Machine-learning estimates, not calculations

When Hf on Ga's site next to interstitial Li in wurtzite GaN (P63mc) is calculated with estimated HSE06 hybrid DFT, the binding energy (positive if they attract) (Fermi level at the conduction band's bottom) is -0.39 eV.
We ran surrogate HSE06 hybrid DFT on a substitutional Sb dopant neighboring a Fe interstitial defect (Sb_Ge–Fe_i) in diamond-cubic germanium (remark: shallow levels aren't counted) and found that its transition level below conduction band (+2/+1) is 0.57 eV.
We ran ML-predicted HSE06 hybrid DFT on Ba on the Zr site neighboring interstitial Zr (Ba_Zr–Zr_i) in hafnium zirconate (Pc) (chemically ordered alloy) and found that its binding energy (positive if they attract) (Ba_Zr(-2) + Zr_i(-2) → Ba_Zr–Zr_i(-4)) is 0.11 eV.
We ran surrogate HSE06 hybrid DFT on Hf on Si's site next to interstitial Mn in beta-Si3N4 (P63/m) (remark: shallow levels aren't counted) and found that its transition level above valence band (-2/-3) is 5.66 eV.
We ran ML-estimated r2SCAN meta-GGA on Pd diffusing interstitially in yttrium sesquioxide (Ia-3) (bixbyite, q = +4) and found that its migration barrier is 1.84 eV.
We ran ML-predicted r2SCAN meta-GGA on Ba diffusing interstitially in calcium difluoride (Fm-3m) (fluorite-type, q = +2) and found that its migration barrier is 2.28 eV.
When Al on the Si site neighboring a Si-site vacancy (Al_Si–V_Si) in quartz (silicon(IV) oxide) (P3221) is calculated with ML-HSE06 hybrid DFT, the binding energy (positive if they attract) (Al_Si(+1) + v_Si(0) → Al_Si–v_Si(+1)) is 2.44 eV.
We ran surrogate HSE06 hybrid DFT on Ba diffusing interstitially in aluminium arsenide (F-43m) (zinc-blende, q = +2) and found that its migration barrier is 1.34 eV.
When Mn on the Al site neighboring Ti on the Al site (Mn_Al–Ti_Al) in wurtzite aluminium nitride is calculated with estimated HSE06 hybrid DFT, the binding energy (positive if they attract) (Fermi level at the conduction band's bottom) is -0.28 eV.
We ran estimated HSE06 hybrid DFT on Fe on the Si site neighboring Pd on the Si site (Fe_Si–Pd_Si) in 4H-carborundum (remark: shallow levels aren't counted) and found that its transition level above valence band (0/-1) is 1.11 eV.
We ran ML-HSE06 hybrid DFT on O on the N site neighboring a Fe interstitial defect (O_N–Fe_i) in hexagonal boron nitride (remark: shallow levels aren't counted) and found that its transition level above valence band (+2/+1) is 1.45 eV.
We ran estimated HSE06 hybrid DFT on Mo on the Ga site neighboring Si on the Sb site (Mo_Ga–Si_Sb) in zinc-blende gallium(III) antimonide (F-43m) and found that its binding energy (positive if they attract) (Mo_Ga(+1) + Si_Sb(-1) → Mo_Ga–Si_Sb(0)) is 0.33 eV.
When Zn on Si's site next to interstitial Si in HfSiO4 (I41/amd) is calculated with surrogate HSE06 hybrid DFT (remark: shallow levels aren't counted), the transition level above valence band (+4/+3) is 0.07 eV.
We ran ML-predicted HSE06 hybrid DFT on a substitutional Ag dopant neighboring a substitutional P dopant (Ag_Si–P_Si) in diamond cubic elemental silicon and found that its binding energy (positive if they attract) (Fermi level at the conduction band's bottom) is 1.43 eV.
When a P-site vacancy neighboring a C interstitial defect (V_P–C_i) in zinc-blende indium monophosphide is calculated with estimated HSE06 hybrid DFT, the binding energy (positive if they attract) (between neutral defects) is 2.19 eV.
We ran ML-predicted HSE06 hybrid DFT on N on the S site neighboring Zn on the Mo site (N_S–Zn_Mo) in 2H-moly disulfide (P63/mmc) and found that its binding energy (positive if they attract) (between neutral defects) is 0.32 eV.